Surrogate-model predictions

θ-Al2O3 in C2/m, Mg on Al's site next to Mg on Al's site
functional: surrogate HSE06
binding energy of the complex (positive means attraction) for Fermi energy at the valence band edge: 0.28 eV

YOF (yttrium oxide fluoride) in R-3m, No. 166, carbon hopping between interstitial positions, rhombohedral, neutral
functional: ML-predicted r2SCAN
migration barrier: 1.6 eV

cubic boron monoarsenide in F-43m, No. 216, potassium–rhenium defect pair (K_{B}–Re_{B})
functional: ML-predicted HSE06
remark: shallow levels aren't counted
E(1+/0) - E_VBM: 0.62 eV

monoclinic hafnium dioxide in P21/c, No. 14, beryllium–vacancy defect pair (Be_{Hf}–V_{Hf})
functional: ML-predicted HSE06
binding energy of the complex (positive means attraction) for (Be_{Hf}-V_{Hf})′′′′′ from Be_{Hf}′′ + V_{Hf}′′′: 0.03 eV

cubic Sc2O3 in Ia-3, N on O's site next to interstitial C
functional: ML-HSE06
binding energy of the complex (positive means attraction) for neutral pair from neutral constituents: 2.55 eV

rutile germanium oxide in P42/mnm, No. 136, barium–lanthanum defect pair (Ba_{Ge}–La_{Ge})
functional: ML-predicted HSE06
binding energy of the complex (positive means attraction) for (Ba_{Ge}-La_{Ge})′′ from Ba_{Ge}′ + La_{Ge}′: 0.5 eV

ZnSe (zinc(II) selenide) in F-43m, No. 216, gallium hopping between interstitial positions, zinc-blende, +3 charge state
functional: estimated r2SCAN
migration barrier: 1.27 eV

InGaZnO4 in P2/m, Ag on Zn's site next to interstitial Fe, an ordered alloy
functional: ML-predicted HSE06
remark: shallow levels aren't counted
E(1+/0) - E_VBM: 2.08 eV

4H-carborundum, gold–nitrogen defect pair (Au_{C}–N_{C})
functional: surrogate HSE06
binding energy of the complex (positive means attraction) for Fermi energy at mid-gap: 0.98 eV

rutile stannic oxide in P42/mnm, No. 136, carbon–silicon defect pair (C_{O}–Si_{Sn})
functional: ML-predicted HSE06
binding energy of the complex (positive means attraction) for (C_{O}-Si_{Sn})^{••••••} from C_{O}^{••••••} + Si_{Sn}^{×}: 1.88 eV

InP (indium(III) phosphide) in F-43m, No. 216, iodine hopping between interstitial positions, zinc-blende, +3 charge state
functional: ML-estimated r2SCAN
migration barrier: 1.5 eV

cubic yttrium(III) oxide in Ia-3, No. 206, hydrogen–lithium defect pair (H_{i}–Li_{i})
functional: ML-HSE06
remark: shallow levels aren't counted
E(2+/0) - E_VBM: 3.16 eV